Y6Ge2Te3Se [C2/m] by ML-r²SCAN+rVV10 → characteristic Debye temperature Θ 304 K